In the case of P0.1As0.9, the room-temperature ML-estimated band-gap energy is 0.8 electron volts.
BaH₄O₂F₂ has an ML-estimated band gap E_g of 7.7 electronvolts.
Furthermore, MoSeTe exhibits an ML-estimated band-gap energy of 1.03 eV.
The ML-estimated band gap of the zinc cadmium sulfide Zn₀.₄₃Cd₀.₅₇S is on the order of 2.7 eV.
In₀.₂₀₄Ga₀.₇₉₆Sb₀.₈As₀.₂ | ML-estimated band gap energy | 0.28 eV
Slide 4: Y₃Ni₀.₅Si₀.₉₆Ge₀.₀₄S₇ at a glance
ML-estimated fundamental gap: 2.74 electron volts
- K₂Sb₄.₈As₃.₂Se₃: ML-estimated band gap ~ 1.14 eV
Exercise 4. Use the fact that the ML-estimated band gap E_g of VZnHO₄ is 2.7 eV.